Neural-network predictions for known or invented materials

We ran ML-r2SCAN+rVV10 on monoclinic AlGa3N4(010) [wurtzite (11-20)] with a hexagonal Co(10-10) overlayer (remark: this method failed a lab check) and found that its work of interfacial separation is 2.31 J/m^2.

When tetragonal Nb4N5(100) with a tetragonal ZnIn2Te4(100) overlayer, fit 2 is calculated with ML-r2SCAN+rVV10 (remark: this method failed a lab check), the work of interfacial separation is 0.87 J/m^2.

We ran ML-r2SCAN+rVV10 on cubic GaAs(100) with a cubic GaAs(110) overlayer (remark: this method failed a lab check) and found that its work of interfacial separation is 1.16 J/m^2.

When cubic TbHg(100) with a tetragonal LaSF(001) overlayer is calculated with ML-r2SCAN+rVV10 (remark: this method failed a lab check), the work of interfacial separation is 1.86 J/m^2.

When I41/amd YSi2(103) on P42/mnm MgF2(100) is calculated with ML-r2SCAN+rVV10 (remark: this method failed a lab check), the work of interfacial separation is 0.46 J/m^2.

We ran ML-r2SCAN+rVV10 on cubic Cu(111) with a tetragonal BaTiO3(110) overlayer (remark: this method failed a lab check) and found that its work of interfacial separation is 1.18 J/m^2.

We ran ML-r2SCAN+rVV10 on cubic Cs2PbCl6(100) with a cubic ZnGa2O4(110) overlayer (remark: this method failed a lab check) and found that its work of interfacial separation is 0.39 J/m^2.

When hexagonal Ti(10-11) with a cubic CdS(110) overlayer, fit 3 is calculated with ML-r2SCAN+rVV10 (remark: this method failed a lab check), the work of interfacial separation is 2.95 J/m^2.